Estimates, from a fitted model

# ML-estimated volume per atom [Å³]; ML-estimated Debye temperature [K]
BaSn2As2 (barium tin arsenide) 29, 230
Hf2BiN2 16.8, 230
Bi0.7La0.3OI 25, 160
NbMoO (niobium molybdenum oxide) 13.2, 460
Ba2YbCl7 (barium ytterbium chloride) 28, 210
Tb2P 24, 280
BeAg2S2 (beryllium silver sulfide) 17.2, 230
Nd2TiVO6 (neodymium titanium vanadium oxide) 11.9, 460